Machine-learning estimates, not calculations

Within surrogate r2SCAN+rVV10, the Fm-3m ThN(100)/R32 Ni3Se2(10-11) interface is found to have a work of separation of 2.04 J/m².

the P42/n Zr3Ge(100)/P-4m2 AlInP2(001) [zincblende (100)] interface was studied in surrogate r2SCAN+rVV10 (remark: this method failed a lab check: work of separation), where its work of separation equals 2.73 J/m².

Within surrogate r2SCAN+rVV10, the Pnma NiSi(001)/P-3m1 ZrS2(0001) interface (remark: this method failed a lab check: work of separation) is found to have a work of separation of 0.88 J/m².

Fm-3m Co(110) on Fd-3m LiGa(110) was studied in surrogate r2SCAN+rVV10, where its work of separation equals 3.16 J/m².

Within surrogate r2SCAN+rVV10, the Pm-3m ZrRh3(111)/I4/mcm W5Si3(101) interface is found to have a work of separation of 4.78 J/m².

Within surrogate r2SCAN+rVV10, the Fm-3m PbS(110)/Fm-3m SrCl2(110) interface is found to have a work of separation of 0.41 J/m².

the Pm-3n Mo3Si(100)/R3m Sb2TeSe2(0001) interface was studied in surrogate r2SCAN+rVV10 (remark: this method failed a lab check: work of separation), where its work of separation equals 2.27 J/m².

the Fm-3m Ca(100)/R-3m NaErS2(10-14) interface was studied in surrogate r2SCAN+rVV10 (remark: this method failed a lab check: work of separation), where its work of separation equals 1.24 J/m².

the Fm-3m Fe3Al(110)/I41/amd Sn(101) interface was studied in surrogate r2SCAN+rVV10, where its work of separation equals 2.48 J/m².

Within surrogate r2SCAN+rVV10, a Ba(110)/Li-terminated LiAlO2(101) stack (remark: this method failed a lab check: a work of adhesion's change between two substrates) is found to have a work of separation of 0.57 J/m².

Within surrogate r2SCAN+rVV10, P-3m1 Co2AlSi2(11-20) on Pn-3m Ag2O(100) (remark: this method failed a lab check: work of separation) is found to have a work of separation of 2.89 J/m².

Pm-3m LiTl(100) on P63mc CdBr2(0001) [4H polytype] was studied in surrogate r2SCAN+rVV10 (remark: this method failed a lab check: work of separation), where its work of separation equals 0.6 J/m².